Compound & Space group & System & Method & Remark & Result \\
\hline
amorphous Li74La16Mo10 oxynitride with 44% N & - & - & ML-r2SCAN+rVV10 & a learned potential made the glass & mass density (ρ) 4.06 g/cm3 \\
Rh on 4H-SiC(000-1) & - & - & ML-r2SCAN with HSE06 band edges & this method failed a lab check & n-type Schottky barrier 1.23 eV \\
In$_{0.375}$Al$_{0.625}$As$_{0.375}$Sb$_{0.625}$/In$_{0.875}$Al$_{0.125}$As, (001) orientation, at the in-plane lattice constant of GaSb & - & - & ML-HSE06 + SOC & this method failed a lab check & band offset VBM(first layer) − VBM(second layer) 0.22 eV \\
Rh$_{2}$P (100) [Fm-3m] contact on AlN (11-20) [P6$_{3}$mc] & - & - & ML-r2SCAN+rVV10 with HSE06 band edges & this method failed a lab check & n-type Schottky barrier 3.19 eV \\
NaBi$_{3}$Te$_{4}$ & I4/mmm, #139 & (1 0 0) facet & ML-DFT-PBEsol & - & electron work function 4.14 eV \\
Fm-3m Cu(100) on Pnma Cd2GeAs4(100), fit 3 & - & - & ML-r2SCAN+rVV10 & this method failed a lab check & work of separation W$_{sep}$ 1.75 J m⁻² \\
LaAlSiO$_{5}$ & P2$_{1}$/c, #14 & (1 1 1) facet & ML-DFT (r2SCAN) & - & valence band maximum below the vacuum level 6.42 eV \\
CuHf$_{2}$O$_{5}$ & P-6m2, #187 & - & ML-DFT (r2SCAN) & without LO-TO splitting & top zone-centre optical mode 752 cm-1 \\
AuRe on a-Al$_{2}$O$_{3}$ & - & - & ML-DFT (r2SCAN) & a learned potential made the glass; this method failed a lab check & effective work function of the metal on the dielectric 4.68 eV \\
AlRhAu$_{10}$ & I4$_{1}$/acd, #142 & - & ML-DFT (r2SCAN) & - & ΔE$_{f}$ -0.05 eV atom⁻¹ \\
CoMnSe3 & P-1 & - & ML-hybrid DFT (HSE06) & - & predicted band-gap energy 0.00 eV \\
CsCaCl$_{3}$ & Pm-3m, #221 & - & ML-r2SCAN and r2SCAN+rVV10 & - & clamped-ion dielectric permittivity ε(∞) 2.67 \\